Approximate values: calculated results with some random noise added.

The approximate HSE06 functional places the charge-state transition level (0/1+) referenced to the VBM for the vacancy–Si complex (V_Hf–Si_Hf) in HfSiO4 (I41/amd) (remark: the host may rearrange around Si_Hf–v_Hf(+1)) at 0.65 eV.
Evaluating the impurity energy at the interface relative to the Si interior for B in place of Ge or Si at the interface of Ge on Si(001) (1.69×10¹⁴ per cm²) with approximate r2SCAN gives -0.27 eV.
The approximate HSE06 number for the metastable charge-state transition level (2+/3+) under the CBM of the N–Ge complex (N_O–Ge_Al) in alpha-Al2O3 (R-3c) is 7.1 eV.
For the max. ETS over solute jumps of V_Hf-mediated Ti_Hf diffusion in monoclinic HfO2 (4- charge state), approximate HSE06 yields 2.17 eV.
Within approximate HSE06, the complex binding energy (neutral pair from neutral constituents, positive if bound) for the Ni–Al complex (Ni_i–Al_Si) in c-Si comes to about 1.2 eV.
